Values estimated by a neural network for real and hypothetical materials (not calculations).

compound	space group	system	functional	remark	result
Sr3HfMg7Cu3Pd6	C2/m	-	ML-r²SCAN	-	resistivity ρ at 300 K 23.0 μΩ cm
PSb$_{3}$Te$_{6}$(11$\bar{2}$0) slab	R3m	-	ML-r2SCAN+rVV10	-	specific surface energy 0.40 J m⁻²
fluorite-type mercury difluoride	-	substitutional vanadium impurity at the Hg site	ML-DD-RSH-CAM	further charges may be stable	(+/0) defect level above the top of the valence band 3.93 eV
CrVO$_{4}$ (chromium(III) vanadate)	C2/m	-	ML-r2SCAN+U	without LO-TO splitting	highest phonon wavenumber at q = 0 (without LO–TO splitting) 965 cm-1
amorphous C69H13Si14N4 at 2.733 g/cm³	-	-	ML-r2SCAN+rVV10	a learned potential made the glass	per-atom formation energy 0.37 eV atom⁻¹
ZrRu2 on Ge(111)	-	-	ML-r²SCAN	-	specific interface energy γ$_{i}$ 0.20 J m⁻²
RuPt/a-HfO$_{2}$ interface	-	-	ML-r²SCAN	a learned potential made the glass	ideal work of separation with unrelaxed surfaces 1.76 J m⁻²
Ag$_{6}$Hf$_{3}$Ni$_{2}$Pa$_{10}$Sn$_{4}$Zr$_{10}$	Amm2	-	ML-r²SCAN	-	formation energy per atom -0.20 eV atom⁻¹